Rough figures, taken from calculations and perturbed at random.

Our approximate HSE estimate of the partition energy (inside Si0.75Ge0.25 less inside Si) for Be replacing Ge or Si at the interface between Si0.75Ge0.25 and the Si(110) substrate (1.19×10¹⁴ per cm²) (remark: the alloy is an ordered stand-in) is -0.32 eV.
For the partition energy (inside Al0.25Ga0.75N less inside GaN) of substitutional Se on the N site at the Al0.25Ga0.75N/GaN(0001) interface (2.85×10¹⁴ per cm²), approximate HSE yields 0.14 eV.
If approximate HSE is used for the Ga-for-Al or Ga-for-In substitution at the heterointerface of In0.5Al0.5As on (001)-oriented InP (1.43×10¹⁴ per cm²), the resulting partition energy (inside In0.5Al0.5As less inside InP) is 0.08 eV.
The approximate r²SCAN partition energy (inside In0.5Al0.5As less inside In0.5Ga0.5As) for substitutional S on the As site at the In0.5Al0.5As/In0.5Ga0.5As(001) interface (1.44×10¹⁴ per cm²) is about 0.10 eV.
At the approximate HSE level, the partition energy (inside AlN less inside GaN) for O in place of N at the interface of AlN on GaN(0001) (2.85×10¹⁴ per cm²) is about 0.72 eV.
In this work, the partition energy (inside Si0.5Ge0.5 less inside Si) for Sn in place of Ge or Si at the interface of Si0.5Ge0.5 on Si(110) (1.19×10¹⁴ per cm²) (remark: the alloy is an ordered stand-in) at the approximate HSE level is 0.08 eV.
Entry for interstitial F at the GaAs/Ge(001) interface (1.55×10¹⁴ per cm²): approximate HSE partition energy (inside GaAs less inside Ge) = -0.1 eV.
